Surrogate-model predictions

[ML-predicted hybrid DFT (HSE06)] C in Fd-3m, Ga on C's site next to Zn on C's site: binding energy (positive if they attract) (between neutral defects) = 4.05 eV
[surrogate hybrid DFT (HSE06)] monoclinic ZrO2 in P21/c, vacancy of O next to interstitial Cr (remark: shallow levels aren't counted): transition level above valence band (+4/+3) = 2.26 eV
[ML-hybrid DFT (HSE06)] 4H-SiC in P63mc, Co on Si's site next to Ti on Si's site: binding energy (positive if they attract) (between neutral defects) = 0.22 eV
[estimated hybrid DFT (HSE06)] monoclinic HfO2 in P21/c, As on Hf's site next to Ta on Hf's site: binding energy (positive if they attract) (As_Hf(+1) + Ta_Hf(+1) → As_Hf–Ta_Hf(+2)) = 0.03 eV